These calculated values have been blurred a little, so none is exact

InGaZnO4 (P2/m), Sn on Ga's site next to interstitial H, an ordered alloy by approximate HSE06 hybrid DFT → binding energy (Fermi level in the middle of the gap, > 0 is attractive) -0.18 eV
2H-aluminum nitride, Ge_Al–Ge_Al complex by approximate HSE06 hybrid DFT (remark: the host may rearrange around Ge_Al–Ge_Al(-2)) → binding energy (Fermi level at the conduction band minimum, > 0 is attractive) 0.29 eV
wurtzite GaN (P63mc), C on Ga's site next to a vacancy of N by approximate HSE06 hybrid DFT (remark: C_Ga–v_N can rearrange into a lower defect) → binding energy (Fermi level at the valence band maximum, > 0 is attractive) 0.47 eV
anatase titanium dioxide, Mg_Ti–Mg_Ti complex by approximate HSE06 hybrid DFT (remark: the host may rearrange around Mg_Ti–Mg_Ti(-1)) → binding energy (Mg_Ti¹⁻ + Mg_Ti⁰ → (Mg_Ti-Mg_Ti)¹⁻, > 0 is attractive) 1.35 eV